Values estimated by a neural network for real and hypothetical materials (not simulated directly):

Calculations on BaSrBeAlSi (I4mm) with ML-r²SCAN yield a compression modulus of 37.2 GPa.
With ML-r²SCAN, we obtain for CaMgZr3C2O3 (R3m) a compression modulus of 176 GPa.
Calculations on Pr2Ge2IrRu (Pm) with ML-r²SCAN yield a compression modulus of 103 GPa.
Calculations on Sr2AuGa (P21/m) with ML-r²SCAN yield a compression modulus of 34.9 GPa.
With ML-r²SCAN+rVV10, we obtain for Ca4GeSe5 (R-3m) a compression modulus of 56 GPa.
With ML-r²SCAN, we obtain for Cd2Co3IrS8 (P4332) a compression modulus of 107 GPa.
With ML-r²SCAN, we obtain for GaZnAl (Fddd) a compression modulus of 75 GPa.
Calculations on Cu2BeTiS4 (Pc) with ML-r²SCAN yield a compression modulus of 87 GPa.
With ML-r²SCAN, we obtain for Fe5Te3 (Cmmm) a compression modulus of 35.7 GPa.
Calculations on Sc3SbTe2 (Cmcm) with ML-r²SCAN+rVV10 yield a compression modulus of 69 GPa.
Calculations on Hf8Sc8Cu8Pt7Au (Im-3) with ML-r²SCAN yield a compression modulus of 136 GPa.
Calculations on Pa6Co2ReC6 (C2/m) with ML-r²SCAN yield a compression modulus of 178 GPa.
With ML-r²SCAN+rVV10, we obtain for BaGeF6 (P21/c) a compression modulus of 51.6 GPa.
Calculations on K3Pb5ThF17 (P1) with ML-r²SCAN yield a compression modulus of 44.0 GPa.
Calculations on TiSe2S8 (P-4n2) with ML-r²SCAN yield a compression modulus of 11.4 GPa.
Calculations on NbCo2Si2Ni13Ru (P4mm) with ML-r²SCAN yield a compression modulus of 228 GPa.